Estimated by a model fitted to DFT

formula	functional	work of separation [J/m²]
Im-3m Fe(110) on P4/mbm Nb3Si2(110)	surrogate r2SCAN+rVV10	4.44
orthorhombic CaSO$_{4}$(010)/rhombohedral B(01-12) interface	surrogate r2SCAN+rVV10	0.94